- amorphous Zr23As11S66: ML-r2SCAN+rVV10 (remark: a learned potential made the glass) mass density (ρ) 3.57 g cm⁻³
- Fr2PbF5 (I4mm): ML-HSE06 estimated E_gap 2.51 eV
- Cr(110) on CuAlO2(01−12) (delafossite structure): ML-r2SCAN+rVV10 with HSE06 band edges electron injection barrier 1.71 eV
- interface of LaxY1−xInO3 (x = 0.5) with BaSnO3 grown on BaSnO3(001): an ML model of a dielectric-dependent hybrid + SOC (remark: this method failed a lab check) ΔEc (BaSnO3 relative to La0.5Y0.5InO3) -2.15 eV